Crystal; Space group; Case; Method; Remark; Result
crystalline MoZrC2/a-ZrO2; -; -; ML-DFT-r2SCAN; "a learned potential made the glass; this method failed a lab check"; effective work function (EWF) 4.0 eV
amorphous Au28S72; -; -; ML-r2SCAN+D3; a learned potential made the glass; E_form -0.2 eV per atom
antimony (Sb); R-3m; isolated Y impurity; ML-r2SCAN+rVV10; -; heat of solution with respect to the pure elemental solute -1.1 eV
SbGaAl; Pnma; -; ML-DFT-r2SCAN; -; plasma frequency 4.7 eV
Ba2La4Al3Ti2MoO18; P-3; -; ML-DFT-HSE06; -; estimated energy gap 1.8 eV
P-4m2 AlInP2(100) [zincblende (110)] on Pnma GdAlO3(110); -; -; ML-r2SCAN+rVV10; this method failed a lab check; W_sep 1.5 J/m²
amorphous Ge22Si24Sb9Te45; -; -; ML-r2SCAN+D3; a learned potential made the glass; E_form 0.1 eV per atom
CsK4GeO4(NH2); C2; -; ML-DFT-r2SCAN; -; formation energy -1.3 eV per atom